Neural-network predictions for real and hypothetical materials (not calculations)

## SnPd₂ (space group I4₁/amd)
ML-r²SCAN results
imaginary dielectric function ε_2 (interband only) at 2 eV: 16

## Ca₂Mg₃Ni₅O₁₀ (space group Cmme)
ML-HSE06 results
index of refraction (n): 2.0

## C10H14CdN8O2 (space group P-1)
ML-r2SCAN + SOC results
valence-band spin-splitting energy: 0.0 meV

## SmCo(SeO₃)₂Cl (space group P2)
ML-r2SCAN+U shifted to the HSE06 gap results
refractive index n (λ → ∞): 1.9

## RbCeSe₄ (space group P4/nbm)
ML-r2SCAN+rVV10 results
energy difference between the first and second conduction bands: 0.0 eV

## Sr₃CdIrO₆ (space group R-3c)
ML-r2SCAN shifted to the HSE06 gap results
direct absorption coefficient at 589 nm: 10 per μm

## YNiGe (space group Pnma)
ML-r²SCAN results
R at λ = 450 nm: 41 %

## Ag₆TaNbTe₈ (space group P-4m2), for T = 300 K
ML-r2SCAN+rVV10 results
thermal-conductivity-weighted median phonon lifetime: 63 ps

## Ba₂Sr₃CaBe₂Si₄O₁₆ (space group P3m1)
ML-r2SCAN shifted to the HSE06 gap results
Δn (long-wavelength limit): 0.015

## La4Sn2O (space group P21/m), (001) surface
ML-r²SCAN results
isotropic part of the surface stress tensor (positive for tension): 0.5 N/m

## Al(NH₃)(NH₂)F₂ (space group P2₁/c)
ML-r2SCAN+rVV10 and r2SCAN results
α_h: 6

## CsNi(SCP)₃ (space group P2₁/c)
ML-r²SCAN results
density of states effective mass of holes: 5 m0